Properties predicted by machine learning for possibly hypothetical materials (not simulated directly)

When Li12La2CuAs7 (C2, No. 5) is calculated with ML-r2SCAN+rVV10 and r2SCAN, the electron polaron stabilization energy is 32 meV.
We ran ML-r2SCAN on Cr3TaO7 (P-1) and found that its electron polaron stabilization energy is 181 meV.
We ran ML-r2SCAN on CsLi2Tl2ScF8 (P-3m1, No. 164) and found that its electron polaron stabilization energy is 201 meV.
We ran ML-r2SCAN on ZnAl4Sb4Se (R3m, No. 160) and found that its electron polaron stabilization energy is 7 meV.
When Ag2MoSe4 (Fd-3m, No. 227) is calculated with ML-r2SCAN, the electron polaron stabilization energy is 2 meV.
When RbTl3O5 (Pnma, No. 62) is calculated with ML-r2SCAN, the electron polaron stabilization energy is 46 meV.
When Sc6ZnGe2S14 (P3) is calculated with ML-r2SCAN, the electron polaron stabilization energy is 61 meV.
When Sn4O(PO4)2 (P-42m, No. 111) is calculated with ML-r2SCAN, the electron polaron stabilization energy is 177 meV.